According to an ML model of a learned potential, amorphous Si59Cd41 oxide has a mass per unit volume of 3.25 g/cm^3.